crystal & space group & case & theory & remark & result \\
\hline
LiCrV$_{2}$O$_{7}$ (lithium chromium vanadium oxide) & P2$_{1}$/c & - & ML-r2SCAN+U & - & bulk elastic modulus 81 GPa \\
V$_{2}$Co$_{9}$Ga intermetallic & P4/mmm & - & ML-DFT-r2SCAN & - & shear modulus 87 GPa \\
MgZn$_{2}$NF$_{3}$ & P2/m & - & ML-DFT-r2SCAN & - & formation energy from the elements -2.17 eV atom⁻¹ \\
β-Al$_{0.75}$In$_{0.5}$Ga$_{0.75}$O$_{3}$/β-(Al$_{0.75}$Ga$_{0.25}$)$_{2}$O$_{3}$ heterojunction grown on β-Al$_{0.25}$Ga$_{1.75}$O$_{3}$(−201) & - & - & an ML model of a dielectric-dependent hybrid + SOC & this method failed a lab check & hole barrier from the first layer into the second layer 0.70 eV \\
Na$_{2}$MgUSe$_{4}$ (sodium magnesium uranium selenide) & P2/m & - & ML-r2SCAN+rVV10 & - & hole effective mass 2.19 m_e \\
crystalline YHfN$_{2}$/a-ZrO$_{2}$ interface, with 7 O/nm² at the interface & - & - & ML-DFT-r2SCAN & a learned potential made the glass; this method failed a lab check & eWF 3.62 eV \\
CaMg$_{2}$ contact to AlN (10-10) & - & - & ML-DFT-r2SCAN & - & interface energy 1.49 J/m^2 \\
Sr16LuBi8Sc7O48 & P-1 & - & ML-DFT-r2SCAN & - & predicted E$_{g}$ 2.27 eV \\
KNaCaSn intermetallic & F-43m & neutral V$_\text{Na}$ center, Na-rich & ML-DFT-r2SCAN & - & defect formation energy 0.55 eV \\
SrTa$_{2}$O$_{6}$ (strontium metatantalate) & Pnma & Sr diffusion via vacancies, ion charge: 2, path: the easiest & ML-r2SCAN on a learned potential's paths & - & E$_{mig}$ 3.52 eV \\
cubic double perovskite barium gadolinium niobate & - & - & ML-DFT-r2SCAN & - & hole effective mass 2.11 m_e \\
Zr$_{3}$Ti$_{2}$NbNO$_{11}$ & C2/c & - & ML-DFT-r2SCAN & - & electronic part of the relative permittivity at the r²SCAN level 5.88 \\